# Values estimated by a neural network for real and hypothetical materials (not calculations)

When Sn(100) on top of LaInO₃(100) is calculated with ML-r2SCAN+rVV10 (remark: this method failed a lab check), the work of separation is 0.98 J m-2.
We ran ML-HSE06 on Mn₅LaAsO₁₃ (space group C2/c) and found that its predicted energy gap is 2.25 eV.
When a NiMg₂LaGe₃(0001) slab (space group R3̄m) is calculated with ML-r2SCAN, the specific surface energy is 0.81 J m-2.
We ran ML-r2SCAN on a neutral S monovacancy in Nb₄CrS₈ (space group P6₃/mmc) (S-rich limit) and found that its energy of formation is 3.48 eV.
We ran ML-r2SCAN with hybrid band edges on the amorphous Lu₀.₆Si₀.₄O₁.₀₃N₀.₄₄/GaN insulator-semiconductor interface (remark: a learned potential made the glass; this method failed a lab check) and found that its conduction-band edge of Lu₀.₆Si₀.₄O₁.₀₃N₀.₄₄ above that of GaN is 1.92 eV.
When Ga₄TiBaGe₂S₁₂ (space group P3) (temperature: 300 K) is calculated with ML-r2SCAN+rVV10, the lattice thermal conductivity without isotope scattering is 1.60 W/m·K.
When a-SiO₂/(Ho,Dy)O_x/a-HfO₂ (Ho:Dy = 75:25 in the interlayer) is calculated with ML-r2SCAN (remark: a learned potential made the glass; this method failed a lab check; the HfO2 is largely crystalline), the ΔVt is -0.352 V.
We ran ML-PBEsol on CdCaSe₂ (space group P3m1) and found that its modulus of elasticity in shear is 10.3 GPa.